Ba2ZnO2F2 [I4/mmm], (105) surface, from the bulk band edges by ML-r2SCAN meta-GGA -> ionization energy 2.87 eV
RbKAgO(NO3) [Pca21], (010) surface, from the bulk band edges by ML-r2SCAN meta-GGA -> ionization energy 3.76 eV
tetragonal Fr3MnF7 [P4/mbm, no. 127], (110) surface plane, from the bulk band edges by ML-r²SCAN+U -> ionization energy 5.86 eV
tetragonal Si24PdO50 [P42/mnm, no. 136], (100) surface plane, from the bulk band edges by ML-HSE06 hybrid DFT -> ionization energy 9.50 eV
Y2Cu2O2TeSe [P4mm], (001) surface, from the bulk band edges by ML-r2SCAN meta-GGA -> ionization energy 5.00 eV
orthorhombic SrGe2 [Pnma, no. 62], (101) surface plane, from the bulk band edges by ML-HSE06 hybrid DFT -> ionization energy 3.81 eV
triclinic WSnSe4 [P1, no. 1], (2-10) surface plane, from the bulk band edges by ML-HSE06 hybrid DFT -> ionization energy 5.39 eV
HgIn2Te4 [I-4], (100) surface, from the bulk band edges by ML-HSE06 hybrid DFT -> ionization energy 5.90 eV
orthorhombic Ba2ZrS4 [Ama2, no. 40], (100) surface plane, from the bulk band edges by ML-HSE06 hybrid DFT -> ionization energy 5.17 eV
trigonal SrCa2Al6C6 [P-31m, no. 162], (10-10) surface plane, from the bulk band edges by ML-r2SCAN meta-GGA -> ionization energy 2.79 eV
monoclinic ordered AgAlSe0.5S1.5 [C2, no. 5], (001) surface plane, from the bulk band edges by ML-r2SCAN meta-GGA -> ionization energy 6.22 eV
orthorhombic Al3Ge10P3 [Pmm2, no. 25], (011) surface plane, from the bulk band edges by ML-r²SCAN+rVV10 -> ionization energy 4.73 eV
Cs2PdS2 [Immm], (121) surface, from the bulk band edges by ML-r²SCAN+rVV10 -> ionization energy 3.83 eV
monoclinic Cu2O(SO4) [C2/c, no. 15], (11-2) surface plane, from the bulk band edges by ML-r²SCAN+U -> ionization energy 7.44 eV
trigonal SrCd2As2 [P-3m1, no. 164], (10-10) surface plane, from the bulk band edges by ML-HSE06 hybrid DFT -> ionization energy 3.48 eV
orthorhombic InVO4 [C2221, no. 20], (011) surface plane, from the bulk band edges by ML-HSE06 hybrid DFT -> ionization energy 9.30 eV
Se2O5 [P21], (100) surface, from the bulk band edges by ML-HSE06 hybrid DFT -> ionization energy 9.55 eV
tetragonal InLuP2 [I-42d, no. 122], (110) surface plane, from the bulk band edges by ML-r2SCAN meta-GGA -> ionization energy 5.18 eV
Bi5H6N3CrO7 [P21/m], (100) surface, from the bulk band edges by ML-HSE06 hybrid DFT -> ionization energy 4.59 eV
monoclinic MgLaAl3O7 [P21, no. 4], (001) surface plane, from the bulk band edges by ML-r2SCAN meta-GGA -> ionization energy 7.34 eV
Ta3Rh3Sb4 [R32], (0001) surface, from the bulk band edges by ML-r2SCAN meta-GGA -> ionization energy 4.69 eV
hexagonal Rb2PaTaO6 [P63/mmc, no. 194], (11-22) surface plane, from the bulk band edges by ML-HSE06 hybrid DFT -> ionization energy 6.08 eV
triclinic C5H9CdClN2S3 [P-1, no. 2], (001) surface plane, from the bulk band edges by ML-HSE06 hybrid DFT -> ionization energy 6.86 eV
rhombohedral Ca3YFeO6 [R-3c, no. 167], (11-20) surface plane, from the bulk band edges by ML-HSE06 hybrid DFT -> ionization energy 4.63 eV
trigonal LaGeAsO6 [P312, no. 149], (11-20) surface plane, from the bulk band edges by ML-r2SCAN meta-GGA -> ionization energy 7.86 eV
ZnMo2F12 [R-3], (10-17) surface, from the bulk band edges by ML-r²SCAN+U -> ionization energy 8.07 eV
monoclinic AgPd(SO4)2 [C2/m, no. 12], (112) surface plane, from the bulk band edges by ML-HSE06 hybrid DFT -> ionization energy 8.42 eV
hydrohalite (NaCl·2H2O), (010) surface plane, from the bulk band edges by ML-r²SCAN+rVV10 -> ionization energy 7.09 eV
triclinic Rb2Li3Cu2B3S8 [P1, no. 1], (10-4) surface plane, from the bulk band edges by ML-r²SCAN+rVV10 -> ionization energy 4.67 eV
orthorhombic ZnAl2O4 [Imma, no. 74], (110) surface plane, from the bulk band edges by ML-HSE06 hybrid DFT -> ionization energy 7.07 eV
orthorhombic ordered Zn1.5Cd0.5B2O5 [Pmn21, no. 31], (120) surface plane, from the bulk band edges by ML-HSE06 hybrid DFT -> ionization energy 7.91 eV
TiW7O16 [Immm], (100) surface, from the bulk band edges by ML-HSE06 hybrid DFT -> ionization energy 5.58 eV